The following values are all machine-learning estimates of the named functional's results, rather than calculations or measurements. Some random noise has been added.

The table lists the ML-HSE06 total binding energy (energy released on assembling the neutral cluster from isolated neutral defects) for a cluster of one B and two S substituted next to a vacancy in germanium as 4.54 eV.
The predicted dopant segregation energy for an interface between NiGe (MnP type) and Si(001) containing an interstitial Ti atom (remark: an idealized interface), using ML-r2SCAN, is -2.2 eV.
Within ML-r2SCAN, the segregation energy for interstitial Ta at the Si(111) face beneath a layer of TiNi2Ga (remark: an idealized interface) comes to -1.37 eV.
In this work, the relaxed work of adhesion for the Co(0001)/YOF(0001) (rhombohedral oxyfluoride structure) interface after the addition of 2.7 O atoms per square nanometre (remark: not checked against measurements) at the ML-r2SCAN level is 0.4 J/m2.
The ML-r2SCAN relaxed work of separation (impurity left on the energetically preferred surface) for Au(001) on O-ended delafossite-type PtCoO2(0001) with F at 1/3 monolayer coverage between them (remark: not checked against measurements) is 0.6 J/m².
The ML-HSE06 incremental binding energy (separate cluster and interstitial minus the combined complex, all neutral) for Ni at an interstitial site added to the In4V cluster in Ge is about 1.3 eV.
When substitutional Ta on the Si site directly beside Zn at an interstitial site in SiGe (F-43m) is treated with ML-HSE06, the pair binding strength (energy by which the neutral pair lies below its separate neutral constituents) is about 3.22 eV.
What does ML-HSE06 give for the pairing energy (isolated neutral defects minus neutral pair, positive if bound) of an interstitial Ti atom and interstitial W side by side in InP? 1.1 eV.
At the ML-HSE06 level, the pairing energy (isolated neutral defects minus neutral pair, positive if bound) for the nearest-neighbour pair of As on the Mo sublattice and N substituting for S in bulk 2H-MoS2 is 0.0 eV.
For an extra O atom between lattice sites held at the InV complex in silicon, we find the ML-HSE06 capture energy (drop in energy on adding one neutral interstitial to the neutral cluster) to be about 2.0 eV.
The binding energy (drop in energy from two distant neutral defects to one neutral pair) obtained with ML-HSE06 for Cu on the Si sublattice immediately neighbouring one Pt atom in place of a host Ge atom in SiGe, ordered as zinc blende (the real alloy is random) is about 0.1 eV.
Method: ML-HSE06; property: neutral complex binding energy; structure: a defect pair in ZnS (F-43m) with Zr substituting for Zn next to a single S vacancy; value: 1.67 eV.
